Surrogate-model predictions

Formula  Space group  Case  Method  Remark  Result
BAs  F-43m  Zr migration by the vacancy mechanism, zinc-blende, on B's site, paired with a vacancy of B, charge 0  ML-r2SCAN  -  migration barrier 3.82 eV
fluorite-type cobalt disilicide  Fm-3m  migration of the Mg_Si–V_Si pair  ML-estimated r2SCAN  -  migration barrier 1.93 eV
m-zirconia  -  (La_Zr–W_Zr) defect complex  surrogate HSE06  shallow levels aren't counted  transition level above valence band (-1/-2) 4.96 eV
gallium arsenide  -  (As_i–Fe_i) defect complex  ML-estimated HSE06  shallow levels aren't counted  transition level below conduction band (+1/0) 0.73 eV
β-gallium oxide  C2/m  migration of the As_O–V_O pair, charge state +1  ML-r2SCAN  -  migration barrier 2.52 eV
aluminum nitride  -  (Be_Al–Sn_Al) defect complex  surrogate HSE06  -  binding energy (positive if they attract) (Be_Al(-1) + Sn_Al(+1) → Be_Al–Sn_Al(0)) 0.7 eV
IGZO  P2/m  (Al_Ga–Na_Ga) defect complex, an ordered alloy  estimated HSE06  shallow levels aren't counted  transition level above valence band (-1/-2) 1.06 eV
gallium antimonide  -  (F_Sb–Li_Ga) defect complex  surrogate HSE06  -  binding energy (positive if they attract) (between neutral defects) 2.42 eV
wurtzite BeO  P63mc  Sc on Be's site next to interstitial H  ML-estimated HSE06  shallow levels aren't counted  transition level above valence band (0/-2) 8.68 eV
rutile SnO2  P42/mnm  Al on Sn's site next to interstitial vanadium (V, which isn't a vacancy)  ML-estimated HSE06  shallow levels aren't counted  transition level above valence band (+2/+1) 2.54 eV
h-BN  P63/mmc  Cd on B's site next to Mn on B's site  ML-estimated HSE06  -  binding energy (positive if they attract) (Cd_B(0) + Mn_B(0) → Cd_B–Mn_B(0)) 1.59 eV
2H-MoS2  P63/mmc  Mg on Mo's site next to Se on S's site  surrogate HSE06  -  binding energy (positive if they attract) (Mg_Mo(-2) + Se_S(0) → Mg_Mo–Se_S(-2)) 0.06 eV
LaAlO3  R-3c  Br migration by the interstitial mechanism, rhombohedral, charge +1  ML-estimated r2SCAN  -  migration barrier 1.31 eV
indium phosphide  -  Zr interstitial migration, charge state 0  ML-estimated r2SCAN  -  migration barrier 1.33 eV
diamond cubic Si  Fd-3m  interstitial Cr next to interstitial Si  ML-predicted HSE06  shallow levels aren't counted  transition level above valence band (+2/+1) 0.07 eV
baddeleyite-type hafnium oxide  -  (C_O–I_O) defect complex  estimated HSE06  shallow levels aren't counted  transition level above valence band (+7/+5) 1.85 eV